Estimated by a model fitted to DFT

* P6_3/mmc Cd (10-10) on a Pnma IrSi (011) substrate: ML-predicted r2SCAN+rVV10 work of separation 2.04 J/m²
* Cu3Au (111) on Mo2B (101): ML-predicted r2SCAN+rVV10 (remark: this method has passed no lab check, and failed one on pairs that react) work of separation 3.49 J/m²
* Cc Cu2GeS3(010) on Fm-3m KBr(110): ML-predicted r2SCAN+rVV10 work of separation 0.29 J/m²
* Pm-3n Nb3Au (100) on a P-42_1c Pd4Se (001) substrate: ML-predicted r2SCAN+rVV10 work of separation 4.92 J/m²